oxygen in aluminum at 750 K by ML-DFT-r2SCAN → ΔG_seg at grain boundaries -0.30 eV
gallium in copper at 700 K by ML-DFT-r2SCAN → ΔG_seg at grain boundaries -0.22 eV
niobium in aluminum at 550 K by ML-DFT-r2SCAN → ΔG_seg at grain boundaries -0.38 eV
ruthenium in aluminum at 450 K by ML-DFT-r2SCAN → ΔG_seg at grain boundaries -0.48 eV
tellurium in palladium at 450 K by ML-DFT-r2SCAN → ΔG_seg at grain boundaries -0.56 eV
hydrogen in silver at 600 K by ML-DFT-r2SCAN → ΔG_seg at grain boundaries 0.00 eV
Br in Ag at 450 K by ML-DFT-r2SCAN → ΔG_seg at grain boundaries -0.57 eV
zinc in platinum at 600 K by ML-DFT-r2SCAN → ΔG_seg at grain boundaries 0.01 eV
thallium in platinum at 550 K by ML-DFT-r2SCAN → ΔG_seg at grain boundaries -0.46 eV
zirconium in aluminum at 650 K by ML-DFT-r2SCAN → ΔG_seg at grain boundaries -0.43 eV
potassium in silver at 800 K by ML-DFT-r2SCAN → ΔG_seg at grain boundaries -0.79 eV
Sn in Al at 900 K by ML-DFT-r2SCAN → ΔG_seg at grain boundaries -0.64 eV
V in Pt at 550 K by ML-DFT-r2SCAN → ΔG_seg at grain boundaries 0.00 eV
Te-doped hcp-Co at 700 K by ML-DFT-r2SCAN → ΔG_seg at grain boundaries -0.76 eV
oxygen in iridium at 600 K by ML-DFT-r2SCAN → ΔG_seg at grain boundaries -1.40 eV
Ni in Au at 650 K by ML-DFT-r2SCAN → ΔG_seg at grain boundaries -0.17 eV